Estimates, from a fitted model

# ML-estimated band gap energy [eV]; ML-estimated coefficient of thermal conductivity [W/(m K)]; ML-estimated melting point T_m [K]
Rb2Ag0.8Na0.2Br2Cl: 3.7 0.411 745
Y0.99Er0.01PO4: 8.5 9.5 1922
NaRbO: 3.1 1.65 960
Sn2SbSe0.6S1.4I3: 1.6 0.461 678
Mg0.9Ca0.1S: 4.9 4.00 1847
F-43m Cd0.07Zn0.93Se: 2.6 6.6 1637
Sr1.95Ca0.05ZnN2: 1.6 2.93 1454
Ce8As0.1Sb1.9S15: 2.0 0.95 1732